Estimates from a network trained on simulations for possibly hypothetical materials

Formula  Space group  Functional  Remark  Result
Pb(111) on a BeAl2O4(100) (olivine type) substrate  -  ML-r2SCAN+rVV10 with HSE06 band edges  -  n-type Schottky barrier 4.86 eV
amorphous strontium silicon tantalum oxynitride (Si/(Sr+Si+Ta) = 0.39, Ta/(Sr+Si+Ta) = 0.21, N/(N+O) = 0.23)  -  ML-DFT (r2SCAN)  a learned potential made the glass  formation energy -2.65 eV per atom
cubic InP(110) covered by hexagonal Lu(10-10)  -  ML-r2SCAN+rVV10 with HSE06 band edges  this method failed a lab check  n-type Schottky barrier 0.34 eV
EuSnIrBr7  P21212, orthorhombic  ML-DFT (r2SCAN)  -  ε_∞ (r2SCAN) 5.21